A substitutional N impurity at the O site in alpha-LaB3O6 was studied in ML-HSE06 (remark: further charges may be stable), where its (0/1-) acceptor level below the conduction band equals 4.8 eV.
A substitutional Pb impurity at the As site in As2S3 [No. 14] was studied in ML-r2SCAN+rVV10 with HSE06 band edges (remark: further charges may be stable), where its (0/1-) acceptor level below the conduction band equals 1.9 eV.
Rb on F's site in RbCd2F5 [Immm] was studied in ML-HSE06 (remark: further charges may be stable), where its (0/1-) acceptor level below the conduction band equals 0.6 eV.
Within ML-HSE06, a substitutional Cl impurity at the O site in PdCO3 [No. 12] (remark: further charges may be stable) is found to have a (0/1-) acceptor level below the conduction band of 0.5 eV.
A substitutional K impurity at the Ba site in Ba2LaSbO6 [No. 148] was studied in ML-r2SCAN with HSE06 band edges (remark: further charges may be stable), where its (0/1-) acceptor level below the conduction band equals 5.1 eV.
Within ML-r2SCAN with HSE06 band edges, a substitutional C impurity at the N site in ScGa3N4 [No. 8] (remark: further charges may be stable) is found to have a (0/1-) acceptor level below the conduction band of 2.2 eV.
A substitutional Ga impurity at the Ge site in Ge2OS [No. 11] was studied in ML-r2SCAN+rVV10 with HSE06 band edges (remark: further charges may be stable), where its (0/1-) acceptor level below the conduction band equals 1.3 eV.
The H interstitial in YCuO2 [No. 166] was studied in ML-DD-RSH-CAM (remark: further charges may be stable), where its (0/1-) acceptor level below the conduction band equals 2.0 eV.
Within ML-DD-RSH-CAM, the S vacancy in PdSeS [No. 19] (remark: further charges may be stable) is found to have a (0/1-) acceptor level below the conduction band of 0.4 eV.
Within ML-r2SCAN+rVV10 with HSE06 band edges, N on S's site in PtS2 [R-3m] (remark: further charges may be stable) is found to have a (0/1-) acceptor level below the conduction band of 0.5 eV.
Within ML-r2SCAN with HSE06 band edges, a substitutional P impurity at the O site in scheelite-type CaSeO4 (remark: further charges may be stable) is found to have a (0/1-) acceptor level below the conduction band of 2.0 eV.
Br vacancy in Rb2SBr6 [P4/mnc] was studied in ML-r2SCAN+rVV10 with HSE06 band edges (remark: further charges may be stable), where its (0/1-) acceptor level below the conduction band equals 0.6 eV.
Sn on As's site in Be2Si2AsP3 [C2] was studied in ML-r2SCAN with HSE06 band edges (remark: further charges may be stable), where its (0/1-) acceptor level below the conduction band equals 0.8 eV.
A substitutional Sc impurity at the Hf site in zircon-type HfSiO4 was studied in ML-HSE06 (remark: further charges may be stable), where its (0/1-) acceptor level below the conduction band equals 6.4 eV.
A substitutional P impurity at the Se site in SbSe2 [No. 14] was studied in ML-HSE06 (remark: further charges may be stable), where its (0/1-) acceptor level below the conduction band equals 1.0 eV.
Within ML-DD-RSH-CAM, a substitutional Mg impurity at the Ga site in Ag2GaAlS4 [No. 82] (remark: further charges may be stable) is found to have a (0/1-) acceptor level below the conduction band of 2.7 eV.
A substitutional Zn impurity at the Li site in Li2Pt(IO3)6 [No. 143] was studied in ML-HSE06 (remark: further charges may be stable), where its (0/1-) acceptor level below the conduction band equals 0.9 eV.
A substitutional As impurity at the Se site in Ba2TeSe [No. 59] was studied in ML-r2SCAN+rVV10 with HSE06 band edges (remark: further charges may be stable), where its (0/1-) acceptor level below the conduction band equals 1.3 eV.
Within ML-HSE06, a substitutional O impurity at the F site in Al4IrF15 [No. 167] (remark: further charges may be stable) is found to have a (0/1-) acceptor level below the conduction band of 2.5 eV.
Within ML-HSE06, a substitutional P impurity at the Si site in chalcopyrite CdSiSb2 (remark: further charges may be stable) is found to have a (0/1-) acceptor level below the conduction band of 0.1 eV.
Within ML-HSE06, a substitutional Nb impurity at the Zr site in Sr6ZrO8 [No. 225] (remark: further charges may be stable) is found to have a (0/1-) acceptor level below the conduction band of 0.3 eV.
Within ML-HSE06, a substitutional Mg impurity at the Ga site in InGaO3 [No. 194] (remark: further charges may be stable) is found to have a (0/1-) acceptor level below the conduction band of 2.3 eV.
Within ML-r2SCAN with HSE06 band edges, a substitutional Zr impurity at the Er site in ErVO4 [No. 141] (remark: further charges may be stable; 4f levels left out) is found to have a (0/1-) acceptor level below the conduction band of 0.0 eV.
Within ML-r2SCAN with HSE06 band edges, a vanadium antisite on the Fe site in CrVO4-type FeVO4 (remark: further charges may be stable) is found to have a (0/1-) acceptor level below the conduction band of 0.7 eV.